hafnium manganese palladium phosphide Hf3Mn2Pd2P4 (#136)
functional: ML-r²SCAN
E_form: -1.0 eV/atom

amorphous La53Si22Zr13Al12 oxynitride with 44% N
functional: ML-r²SCAN with HSE06's shift
remark: a learned potential made the glass; this method failed a lab check
predicted optical gap E_opt from Tauc extrapolation: 3.5 eV